Estimated by a model fitted to DFT

ML-estimated HSE06 run on 4H-carborundum, Pt_C–Nᵢ finished: binding energy E_b (Pt_C⁺ + Nᵢ⁺ → (Pt_C–Nᵢ)²⁺, positive means attraction) = 1.41 eV
surrogate HSE06 run on monoclinic ZrO2 [P21/c], Cd on Zr's site next to N on O's site finished: binding energy E_b (Cd_Zr⁺ + N_O⁵⁺ → (Cd_Zr–N_O)⁶⁺, positive means attraction) = 1.45 eV
ML-HSE06 run on A-lanthanum(III) oxide, Sn_La–Hᵢ finished: binding energy E_b (Sn_La⁻ + Hᵢ⁻ → (Sn_La–Hᵢ)²⁻, positive means attraction) = 0.29 eV
surrogate HSE06 run on theta-aluminium oxide, As_Al–Mg_Al (remark: shallow levels aren't counted) finished: (-/3-) level relative to the valence band maximum = 6.24 eV
surrogate HSE06 run on rutile (titanium(IV) oxide), As_Ti–F_O finished: binding energy E_b (As_Ti⁻ + F_O⁰ → (As_Ti–F_O)⁻, positive means attraction) = 0.12 eV
ML-r2SCAN run on TiSi₂ (titanium disilicide) [Fddd, No. 70], vacancy-mediated Zn diffusion on the Si sublattice, C54 finished: migration barrier = 1.03 eV
ML-predicted HSE06 run on hexagonal boron nitride, pair made of substitutional Zn on the B site and substitutional La on the B site (remark: shallow levels aren't counted) finished: (0/-) level relative to the valence band maximum = 2.52 eV
estimated HSE06 run on C (carbon) [Fd3̄m, No. 227], Sn_C–Oᵢ (remark: shallow levels aren't counted) finished: (+/0) level's depth below the conduction band minimum = 4.81 eV